Estimates, from a fitted model

ML-estimated elastic constant c13 [GPa]:
hexagonal Dy0.25Ho0.75 (No. 194): 23
tetragonal Gd1 K1 O2 (No. 141): 34
Au0.94Pt0.06: 150
CsLaO2: 29
ZrTi9Ge3C7: 100
Ni0.87Pd0.15O2: 58
La1 Mg1 Nb1 O6 Sr1: 90
Fe1 Ga1 O6 S1: 77
As1 Ga1 Se4: 20
La0.6Sr0.4CoO3: 130
VSb: 68
LiCo0.63Al0.37O2: 63
Ir1 N2: 220
CuCr0.96Mg0.04O2: 130
K1 Pd3: 62
Ag2 B2 F10 Zn1: 32
rhombohedral Mn1 O3 Pd1 (No. 167): 130
Pr0.2Nd0.8: 18
C3 Cs1: 7.9
Ge1 Rh3: 190
Sc2SeO2: 80
SbNiF7: 19
N1 Zn1: 76
Ce3Cu0.1Ga1.6Te0.03Se6.97: 35